A machine-learned model estimated all of the following values to approximate the stated functional; they are not calculations or measurements. Some random noise has been added.

Checked the estimated HSE06 defect-defect binding energy for a vacancy on the Ca sublattice adjacent to interstitial W in fluorite CaF2 (remark: all defects neutral) and got 11.5 eV.
The estimated r2SCAN film-substrate work of separation (including relaxation, with the impurity remaining on the surface where it is more stable) for the Al3Sc(111)/C54-type TiSi2(111) interface after the addition of 6.7 B atoms per square nanometre (remark: not checked against measurements) is 1.93 J/m².
Here the association energy (energy released on pairing, with all species neutral) for the first-neighbour pair formed by one Pd atom in an interstitial position and one C atom in place of a host Si atom in Si is given by estimated HSE06 as about 0.28 eV.
Note that the estimated HSE06 binding energy (energy released when two neutral defects form a neutral pair) for Bi at a site normally held by Ge next to Bi on a host lattice site in Ge is 0.2 eV.
Estimated HSE06 | the complex formed when a single Cu interstitial joins the Se3V cluster in Ge | attachment energy (one extra neutral interstitial joining a neutral cluster, positive if bound) | 2.0 eV
For interstitial B at the Sr/Si(001) interface (remark: an idealized interface), the estimated r2SCAN bulk-to-interface transfer energy (dopant energy at the best interface site minus that in the semiconductor) is about -2.60 eV.
System: a pair of adjacent defects in Ge (Fd-3m) comprising the Be-on-Ge substitution and interstitial vanadium; functional: estimated HSE06; pair dissociation energy (energy needed to split the neutral pair into isolated neutral defects): about 1.8 eV.
If estimated HSE06 is used for silicon containing interstitial Ag attached to a vacancy whose nearest neighbours include one N, the resulting trapping energy (energy released when the neutral cluster binds one more neutral interstitial) is 4.6 eV.
The entry for an interstitial H atom attached to a vacancy decorated with two Se on adjacent substitutional sites in Si (remark: all defects neutral) records the estimated HSE06 incremental interstitial binding energy as about 2.6 eV.
